None of the values below was calculated or measured; each is a machine-learned estimate of what the named method would yield. Some random noise has been added.

The estimated HSE06 prediction for the full dissociation energy (cost of separating the cluster into a vacancy and individual dopants, all neutral) of a dopant-vacancy complex of composition BeP2V in Si (Fd-3m) is 5.0 eV.
Note that the estimated HSE06 defect-defect binding energy for vanadium substituting for Ge and La on a host lattice site on neighbouring sites in Ge (Fd-3m) (remark: all defects neutral) is 2.90 eV.
[estimated HSE06] The pair binding energy (neutral charge states, negative if unbound) for SiGe, ordered as zinc blende (the real alloy is random) with interstitial Ru sitting right next to the Fe_Ge substitutional defect is 2.2 eV.
For the pair binding strength (energy by which the neutral pair lies below its separate neutral constituents) of a single Pt interstitial and H on the Se sublattice side by side in bulk 2H-WSe2, estimated HSE06 yields about 2.51 eV.
Next is Ta(110) on Ti-ended Ti2AlN(0001) (211 MAX structure) with S at 0.90 monolayer coverage where the two meet (remark: this method has passed no lab check, and failed one on pairs that react), where estimated r2SCAN+rVV10 puts the relaxed work of adhesion at 2.79 J/m2.
When InP (F-43m) with Ge at a site normally held by In sitting right next to the P monovacancy is treated with estimated HSE06, the pair binding energy (neutral charge states, negative if unbound) is 0.8 eV.
The estimated r2SCAN+rVV10 value of the work of separation (relaxed, with the impurity staying on whichever surface gives the lower energy) for Pd(111) on ZrO2(111) (baddeleyite structure) with B at 1/2 monolayer coverage where the two meet (remark: this method failed a lab check: a work of adhesion's change between two substrates) is 1.32 J/m².
The work of separation after relaxation that estimated r2SCAN+rVV10 assigns to the Pd(111)/polar orthorhombic hafnia-type ZrO2(210) boundary decorated with 2.6e14 atoms/cm² of Ti (remark: this method failed a lab check: a work of adhesion's change between two substrates) is 2.06 J/m2.
For Cr at an interstitial site in the interfacial region of Ir/Si(111) (remark: an idealized interface), the interface segregation energy (lowest-energy interface site minus semiconductor bulk site) expected from estimated r2SCAN is -1.1 eV.
In the case of a single Re atom replacing Ga paired with an interstitial Pd atom at nearest-neighbour distance in GaAs (F-43m), the binding energy (separated minus paired, all defects neutral) from estimated HSE06 is 0.8 eV.
We consider an extra Mo atom between lattice sites at the plane of contact between Ta2Si (CuAl2 type) and SiGe(001) (remark: an idealized interface), for which the estimated r2SCAN dopant segregation energy is -2.8 eV.
Within the estimated HSE06 approximation, the pair binding energy (energy of the isolated neutral defects minus that of the neutral pair) for an extra Pt atom on the monolayer and an extra Ru atom on the monolayer in adjacent positions in the monolayer MoTe2 lattice takes the value 1.1 eV.
For reference, the estimated r2SCAN relaxed separation energy per unit area for Cu(111) deposited over C at 0.67 monolayer coverage on MoB2(10-14) (rhombohedral MoB2 structure) (remark: not checked against measurements) is 1.5 J/m2.
